Machine-learning estimates for real and hypothetical materials (not simulated directly).

With ML-r²SCAN+rVV10, we obtain for In0.72W0.28O1.92 glass (remark: a learned potential made the glass) a Young's modulus of 83 GPa.

With ML-r²SCAN, we obtain for an ordered Sn0.25Ge0.25Si0.5(110) slab in Pna21, no. 33 a surface energy of 1.0 J/m2.